Properties predicted by machine learning.

ML-r2SCAN+rVV10 predicts that Hf0.55Zr0.21Ti0.14Si0.1O2 glass (remark: a learned potential made the glass) has a mass density (ρ) of 7.21 g/cc.

ML-r2SCAN with hybrid band edges gives the HfO2/InGaSb2 heterojunction (remark: a learned potential made the glass; this method failed a lab check) a CBO (HfO2 − InGaSb2) of 2.96 eV.

ML-DFT (r2SCAN) predicts that Y3Pd4Mn4 in C2/m, #12 has an intraband plasma frequency of 2.07 eV.

ML-DFT (r2SCAN) predicts that Ti4Rh7Ge6 in Im-3m has an incompressibility of 193 GPa.